Machine-learning estimates, not calculations

## 4H-SiC, Al substituting for Si as a nearest neighbour of the Pt-on-C substitution
ML-HSE06 results
remark: shallow levels aren't counted
ε(+1/0) − E_V: 1.27 eV

## HfSiO4 (I41/amd), Cl on the O site paired with a O vacancy with charge -1, zircon-type
estimated r2SCAN results
migration enthalpy: 4.46 eV